| Crystal | Space group | Theory | Birefringence magnitude |
|---|---|---|---|
| SrAl2Ga2Rh2O10 | Pmmn | ML-HSE06 | 0.140 |
| TaNS | R-3 | ML-HSE06 | 0.259 |